Surrogate-model predictions

| Compound | Space group | System | Method | Remark | Result |
|---|---|---|---|---|---|
| α-Al2O3 | - | Be_Al-Sn_Al pair | estimated HSE06 | shallow levels aren't counted | 0/-2 thermodynamic level (from VBM) 6.26 eV |
| 4H-SiC | P63mc | nearest-neighbor pair of interstitial hydrogen and substitutional aluminum on the carbon sublattice | ML-predicted HSE06 | shallow levels aren't counted | +1/0 thermodynamic level (from VBM) 0.75 eV |
| m-ZrO2 | - | W on Zr's site next to interstitial Na | surrogate HSE06 | shallow levels aren't counted | thermodynamic charge transition level (+1/0) from the valence band 4.51 eV |
| HfZrO4 | Pc | vacancy on the O sublattice paired with Zn occupying one Hf site at nearest-neighbour distance, an ordered alloy | ML-estimated HSE06 | shallow levels aren't counted | E(+2/0) − E_VBM 0.92 eV |
| Si2N2O | Cmc21 | Cl occupying one O site with a single In atom replacing Si as its nearest neighbour | surrogate HSE06 | shallow levels aren't counted | 0/-2 charge-state transition energy above the VBM 5.25 eV |
| monoclinic HfO2 | - | Li occupying one Hf site directly beside one N atom in an interstitial position | estimated HSE06 | shallow levels aren't counted | transition level above valence band (0/-1) 2.11 eV |